# Estimates from a network trained on simulations for real and hypothetical materials

Tl$_{2}$TiGe$_{3}$O$_{9}$ [P6$_{3}$/m, No. 176]
functional: ML-DFT (r2SCAN)
hole polaron stabilization energy: 212 meV

Sr3Ca3BeZnS8 [P21]
functional: ML-DFT (r2SCAN)
hole polaron stabilization energy: 103 meV

ErSrAsO [P4/nmm, No. 129]
functional: ML-DFT (r2SCAN)
hole polaron stabilization energy: 51 meV

Cs$_{2}$CuCdGaS$_{4}$ [Ima2, No. 46]
functional: ML-r²SCAN+rVV10 and r²SCAN
hole polaron stabilization energy: 92 meV

barium sulfite (BaSO$_{3}$) [Pnma, No. 62]
functional: ML-DFT (r2SCAN)
hole polaron stabilization energy: 285 meV

Hf$_{3}$SnO$_{8}$ [I-42m, No. 121]
functional: ML-DFT (r2SCAN)
hole polaron stabilization energy: 256 meV

La$_{2}$BeO$_{4}$ [Cmce, No. 64]
functional: ML-DFT (r2SCAN)
hole polaron stabilization energy: 265 meV

ordered Cu$_{3}$Ta$_{0.5}$Nb$_{0.5}$S$_{4}$ [P2$_{1}$/m, No. 11]
functional: ML-r²SCAN+rVV10 and r²SCAN
hole polaron stabilization energy: 6.7 meV

Ca$_{2}$MnBiSb [Cmc2$_{1}$, No. 36]
functional: ML-r²SCAN+rVV10 and r²SCAN
hole polaron stabilization energy: 13.6 meV

BaCaAlTaO$_{6}$ [F-43m, No. 216]
functional: ML-DFT (r2SCAN)
hole polaron stabilization energy: 307 meV

Sn$_{2}$B$_{2}$As$_{3}$WS$_{10}$ [P2$_{1}$, No. 4]
functional: ML-r²SCAN+rVV10 and r²SCAN
hole polaron stabilization energy: 39 meV

RbGaSi7Te12 [Amm2]
functional: ML-r²SCAN+rVV10 and r²SCAN
hole polaron stabilization energy: 24.9 meV

Rb$_{3}$AsSe$_{3}$ [R3m, No. 160]
functional: ML-r²SCAN+rVV10 and r²SCAN
hole polaron stabilization energy: 95 meV

PdSiS$_{3}$ [C2/m, No. 12]
functional: ML-r²SCAN+rVV10 and r²SCAN
hole polaron stabilization energy: 19.6 meV

Sr$_{4}$Cu$_{2}$O$_{7}$ [P2$_{1}$/c, No. 14]
functional: ML-DFT (r2SCAN)
hole polaron stabilization energy: 106 meV

calcium thiogallate (CaGa$_{2}$S$_{4}$) [Fddd, No. 70]
functional: ML-DFT (r2SCAN)
hole polaron stabilization energy: 67 meV

Ba$_{2}$YInS$_{5}$ [Pmmn, No. 59]
functional: ML-r²SCAN+rVV10 and r²SCAN
hole polaron stabilization energy: 83 meV

ordered Li$_{2}$Cd$_{0.5}$Zn$_{0.5}$S$_{2}$ [P-42m, No. 111]
functional: ML-DFT (r2SCAN)
hole polaron stabilization energy: 97 meV

PdGeO$_{3}$ [C2/m, No. 12]
functional: ML-r²SCAN+rVV10 and r²SCAN
hole polaron stabilization energy: 130 meV

P$_{2}$Te$_{2}$O$_{9}$ [Cc, No. 9]
functional: ML-DFT (r2SCAN)
hole polaron stabilization energy: 335 meV

Sr$_{4}$SbPS [P4/nmm, No. 129]
functional: ML-r²SCAN+rVV10 and r²SCAN
hole polaron stabilization energy: 48 meV

HgBeSe$_{2}$ [Pna2$_{1}$, No. 33]
functional: ML-DFT (r2SCAN)
hole polaron stabilization energy: 28 meV

SrAl2S4 [Fddd]
functional: ML-DFT (r2SCAN)
hole polaron stabilization energy: 95 meV

Sr3AlRhO6 [R-3c]
functional: ML-DFT (r2SCAN)
hole polaron stabilization energy: 246 meV

ordered In$_{0.2}$Al$_{0.8}$Sb [Imm2, No. 44]
functional: ML-r²SCAN+rVV10 and r²SCAN
hole polaron stabilization energy: 4.9 meV

La$_{2}$BaO$_{4}$ [Cmce, No. 64]
functional: ML-DFT (r2SCAN)
hole polaron stabilization energy: 289 meV

NaMg3SbO6 [R-3c]
functional: ML-DFT (r2SCAN)
hole polaron stabilization energy: 431 meV

KGaAs2O7 [P-1]
functional: ML-DFT (r2SCAN)
hole polaron stabilization energy: 384 meV

Ag$_{2}$CdGeSe$_{2}$S$_{2}$ [I-4m2, No. 119]
functional: ML-DFT (r2SCAN)
hole polaron stabilization energy: 19.6 meV

KGaAl$_{2}$SnP$_{4}$ [R3m, No. 160]
functional: ML-r²SCAN+rVV10 and r²SCAN
hole polaron stabilization energy: 21.7 meV

TaSbO$_{5}$ [C2/c, No. 15]
functional: ML-DFT (r2SCAN)
hole polaron stabilization energy: 273 meV

SrAgAuF6 [C2]
functional: ML-DFT (r2SCAN)
hole polaron stabilization energy: 106 meV